Machine-learning estimates, not calculations

formula & theory & remark & result \\
\hline
orthorhombic NiGe(001) on a hexagonal Pt$_2$Ge(10$\bar{1}$0) substrate & surrogate r2SCAN+rVV10 & - & work of interfacial separation 2.81 J/m² \\
pyrite-type CuS$_2$(110) on a perovskite NdScO$_3$(100) substrate & surrogate r2SCAN+rVV10 & this method failed a lab check: work of separation & work of interfacial separation 1.27 J/m² \\
orthorhombic MgGeN$_2$(010) on a cubic Cu$_3$TaS$_4$(110) substrate & surrogate r2SCAN+rVV10 & - & work of interfacial separation 0.85 J/m² \\
B2 HoRh(110) on a cubic ZnS(110) substrate & surrogate r2SCAN+rVV10 & this method failed a lab check: work of separation & work of interfacial separation 1.7 J/m² \\
cubic LaTe(100) on a hexagonal TaSi$_2$(10$\bar{1}$0) substrate & surrogate r2SCAN+rVV10 & - & work of interfacial separation 1.82 J/m² \\
Zn(0001) on a HfSiO$_4$(100) (zircon type) substrate & surrogate r2SCAN+rVV10 & this method failed a lab check: a work of adhesion's change between two substrates & work of separation (WoS) 0.54 J/m² \\
P42/mnm Ti2N(111) on I41md NbP(001) & surrogate r2SCAN+rVV10 & - & work of interfacial separation 3.91 J/m² \\
Fd-3m TiW(111) [bcc (111)] on I41/a SrWO4(112) & surrogate r2SCAN+rVV10 & this method failed a lab check: work of separation & work of interfacial separation 1.89 J/m² \\
cubic Fe$_4$N(100) on a fcc Au(110) substrate & surrogate r2SCAN+rVV10 & - & work of interfacial separation 3.72 J/m² \\
I-42d CuGaSe2(101) on Cmc21 SrBi2Ta2O9(110) & surrogate r2SCAN+rVV10 & - & work of interfacial separation 0.8 J/m² \\
cubic SrTe(100) on a tetragonal HfO$_2$(100) substrate & surrogate r2SCAN+rVV10 & - & work of interfacial separation 0.66 J/m² \\
tetragonal Pd$_4$S(110) on an orthorhombic MgB$_4$(101) substrate & surrogate r2SCAN+rVV10 & this method failed a lab check: work of separation & work of interfacial separation 3.46 J/m² \\